A fitted model's guesses for real and hypothetical materials (not calculations)

an ML model of a dielectric-dependent hybrid + SOC run on SrSnO3–KTaxNb1−xO3 (x = 0.5) heterointerface, strained to AgNbO3 (001) (remark: this method failed a lab check) finished: conduction band offset of KTa0.5Nb0.5O3 with respect to SrSnO3 = -0.82 eV
an ML model of a dielectric-dependent hybrid + SOC run on SrSnO3–BaHfxTi1−xO3 (x = 0.25) heterointerface, strained to KTaO3 (001) (remark: this method failed a lab check) finished: conduction band offset of BaHf0.25Ti0.75O3 with respect to SrSnO3 = -0.36 eV
an ML model of a dielectric-dependent hybrid + SOC run on KxAg1−xNbO3 (x = 0.5)–BiLuO3 heterointerface, strained to Ba0.5Sr0.5ZrO3 (001) (remark: this method failed a lab check) finished: conduction band offset of BiLuO3 with respect to K0.5Ag0.5NbO3 = 1.49 eV
an ML model of a dielectric-dependent hybrid + SOC run on BaHfxTi1−xO3 (x = 0.75)–LaAlxLu1−xO3 (x = 0.5) heterointerface, strained to Ba0.5Pb0.5Ti0.25Ge0.75O3 (001) (remark: this method failed a lab check) finished: conduction band offset of LaAl0.5Lu0.5O3 with respect to BaHf0.75Ti0.25O3 = 2.56 eV
an ML model of a dielectric-dependent hybrid + SOC run on β-(AlxGa1−x)2O3 (x = 0.625)–β-(AlxGa1−x)2O3 (x = 0.375) heterointerface, strained to β-Ga2O3 (−201) (remark: this method failed a lab check) finished: conduction band offset of β-Al0.75Ga1.25O3 with respect to β-Al1.25Ga0.75O3 = -0.45 eV
an ML model of a dielectric-dependent hybrid + SOC run on β-(AlxGa1−x)2O3 (x = 0.25)–β-(InxGa1−x)2O3 (x = 0.25) heterointerface, strained to β-AlGaO3 (010) (remark: this method failed a lab check) finished: conduction band offset of β-In0.5Ga1.5O3 with respect to β-Al0.5Ga1.5O3 = -1.10 eV
an ML model of a dielectric-dependent hybrid + SOC run on SrSnxTi1−xO3 (x = 0.5)–LaAlO3 heterointerface, strained to PbTiO3 (001) (remark: this method failed a lab check) finished: conduction band offset of LaAlO3 with respect to SrSn0.5Ti0.5O3 = 0.37 eV
an ML model of a dielectric-dependent hybrid + SOC run on β-Al1.5In0.5O3/β-Al1.5Ga0.5O3 on β-Ga2O3(001) (remark: this method failed a lab check) finished: conduction band offset of β-Al1.5Ga0.5O3 with respect to β-Al1.5In0.5O3 = 0.44 eV
an ML model of a dielectric-dependent hybrid + SOC run on SrxCa1−xSnO3 (x = 0.5)–AgSbO3 heterointerface, strained to NaTaO3 (001) (remark: this method failed a lab check) finished: conduction band offset of AgSbO3 with respect to Sr0.5Ca0.5SnO3 = -2.71 eV
an ML model of a dielectric-dependent hybrid + SOC run on NaNbO3/PbHfO3 on KTaO3(001) (remark: this method failed a lab check) finished: conduction band offset of PbHfO3 with respect to NaNbO3 = 0.56 eV
an ML model of a dielectric-dependent hybrid + SOC run on SrSnO3/BiScO3 on Ba0.5Sr0.5Hf0.75Ti0.25O3(001) (remark: this method failed a lab check) finished: conduction band offset of BiScO3 with respect to SrSnO3 = 0.66 eV
an ML model of a dielectric-dependent hybrid + SOC run on β-AlInxGa1−xO3 (x = 0.25)–β-Al1.25In0.25Ga0.5O3 heterointerface, strained to β-Al0.25Ga1.75O3 (010) (remark: this method failed a lab check) finished: conduction band offset of β-Al1.25In0.25Ga0.5O3 with respect to β-AlIn0.25Ga0.75O3 = 0.13 eV
an ML model of a dielectric-dependent hybrid + SOC run on CaHfO3–LaxBi1−xScO3 (x = 0.5) heterointerface, strained to KTaO3 (001) (remark: this method failed a lab check) finished: conduction band offset of La0.5Bi0.5ScO3 with respect to CaHfO3 = -1.49 eV
an ML model of a dielectric-dependent hybrid + SOC run on BaxCa1−xZrO3 (x = 0.5)–LaxY1−xLuO3 (x = 0.5) heterointerface, strained to SrSnO3 (001) (remark: this method failed a lab check) finished: conduction band offset of La0.5Y0.5LuO3 with respect to Ba0.5Ca0.5ZrO3 = 1.95 eV
an ML model of a dielectric-dependent hybrid + SOC run on β-AlInxGa1−xO3 (x = 0.25)–β-Ga2O3 heterointerface, strained to β-In0.25Ga1.75O3 (010) (remark: this method failed a lab check) finished: conduction band offset of β-Ga2O3 with respect to β-AlIn0.25Ga0.75O3 = -0.63 eV
an ML model of a dielectric-dependent hybrid + SOC run on Ba0.5Pb0.5Hf0.5Sn0.5O3–YInO3 heterointerface, strained to Ba0.5Pb0.5TiO3 (001) (remark: this method failed a lab check) finished: conduction band offset of YInO3 with respect to Ba0.5Pb0.5Hf0.5Sn0.5O3 = 0.49 eV
an ML model of a dielectric-dependent hybrid + SOC run on β-Al0.75In0.25GaO3/β-Al1.25In0.5Ga0.25O3 on β-Al0.5In0.25Ga1.25O3(001) (remark: this method failed a lab check) finished: conduction band offset of β-Al1.25In0.5Ga0.25O3 with respect to β-Al0.75In0.25GaO3 = 0.02 eV
an ML model of a dielectric-dependent hybrid + SOC run on SrGeO3–LaAlxGa1−xO3 (x = 0.25) heterointerface, strained to LaYO3 (001) (remark: this method failed a lab check) finished: conduction band offset of LaAl0.25Ga0.75O3 with respect to SrGeO3 = 3.03 eV
an ML model of a dielectric-dependent hybrid + SOC run on β-Ga2O3/β-AlGaO3 on β-Al1.5In0.5O3(001) (remark: this method failed a lab check) finished: conduction band offset of β-AlGaO3 with respect to β-Ga2O3 = 0.91 eV
an ML model of a dielectric-dependent hybrid + SOC run on BaSnO3/PbHfO3 on BiScO3(001) (remark: this method failed a lab check) finished: conduction band offset of PbHfO3 with respect to BaSnO3 = 1.25 eV
an ML model of a dielectric-dependent hybrid + SOC run on BaxPb1−xTiO3 (x = 0.5)–AgNbO3 heterointerface, strained to NaTa0.25Nb0.75O3 (001) (remark: this method failed a lab check) finished: conduction band offset of AgNbO3 with respect to Ba0.5Pb0.5TiO3 = -0.46 eV
an ML model of a dielectric-dependent hybrid + SOC run on β-(AlxGa1−x)2O3 (x = 0.75)–β-(AlxIn1−x)2O3 (x = 0.75) heterointerface, strained to β-Al1.25Ga0.75O3 (−201) (remark: this method failed a lab check) finished: conduction band offset of β-Al1.5In0.5O3 with respect to β-Al1.5Ga0.5O3 = -0.40 eV
an ML model of a dielectric-dependent hybrid + SOC run on β-Al1.5Ga0.5O3/β-Al0.5In0.25Ga1.25O3 on β-Ga2O3(001) (remark: this method failed a lab check) finished: conduction band offset of β-Al0.5In0.25Ga1.25O3 with respect to β-Al1.5Ga0.5O3 = -1.07 eV
an ML model of a dielectric-dependent hybrid + SOC run on β-AlxIn1−xGaO3 (x = 0.75)–β-Al1.25In0.5Ga0.25O3 heterointerface, strained to β-Al0.5Ga1.5O3 (−201) (remark: this method failed a lab check) finished: conduction band offset of β-Al1.25In0.5Ga0.25O3 with respect to β-Al0.75In0.25GaO3 = 0.08 eV